amorphous SiO2/HfO2 gate stack with 50% Ce–50% Te oxide dipole layer by ML-DFT-r2SCAN (remark: a learned potential made the glass; this method failed a lab check; the HfO2 is largely crystalline) => Vth change -0.630 V
Ni7Pt (space group P-31m) by ML-DFT-r2SCAN => resistivity ρ at 300 K 3.86 μΩ-cm
Y3As2Se (space group P-3m1) by ML-DFT-r2SCAN => bulk elastic modulus 82 GPa
KAl(NH2)4(110) slab (space group C222_1) by ML-DFT-r2SCAN => ionization potential 4.28 eV
P63/mmc YCuO2(11-22) on C2/m Ga2O3(100) by ML-r2SCAN+rVV10 (remark: this method failed a lab check) => W_sep 1.17 J/m^2
amorphous Si10As24Te62Se4 (at.%) by ML-r2SCAN+D3 (remark: a learned potential made the glass) => per-atom formation energy 0.07 eV/atom
YNi2GeP (space group I4mm) by ML-DFT-r2SCAN => ħω_p 4.75 eV
InRuS (space group Fdd2) by ML-r2SCAN+rVV10 => formation energy -0.38 eV/atom